Crystal & Symmetry & System & Theory & Remark & Result \\
\hline
orthorhombic Cu₅Ru₆ & Ibam & - & ML-r²SCAN & without LO-TO splitting & highest optical phonon frequency at Γ 291 cm^-1 \\
orthorhombic RhCoRbSe₃ & Fdd2 & - & ML-HSE06 & - & electronic dielectric constant 7.2 \\
monoclinic Bi₂Ni₃Ga & C2/m & (100) slab & ML-r²SCAN & - & energy of oxygen adsorption with the regularized-restored SCAN (r²SCAN) functional 1.1 eV \\
monoclinic Tl₅I₂Cl₃ & C2/m & - & ML-r²SCAN+rVV10 & - & electron effective mass 0.4 m_0 \\
SrSi/AlN(0001̄) metal-semiconductor junction & - & - & ML-r²SCAN & - & interface energy E_int 1.6 J/m^2 \\
triclinic Ni₂Mg₅O₈ & P1 & - & ML-HSE06 & - & predicted band gap 2.2 eV \\
amorphous Nb0.9Hf0.1O2.45 on SiGe3 & - & - & ML-r²SCAN with hybrid band edges & a learned potential made the glass; this method failed a lab check & conduction-edge offset (Nb₀.₉Hf₀.₁O₂.₄₅ minus SiGe₃) 0.7 eV \\
W3Si on amorphous HfSiO4 & - & - & ML-r²SCAN & a learned potential made the glass & work of adhesion Wad for rigid separation 1.2 J/m^2 \\